Properties predicted by machine learning for materials that may not exist (not first-principles results):

With ML-HSE06, we obtain for the Ga2O6Zn (110) surface (P-1, no. 2) (from the bulk band edges) an IP of 7.59 eV.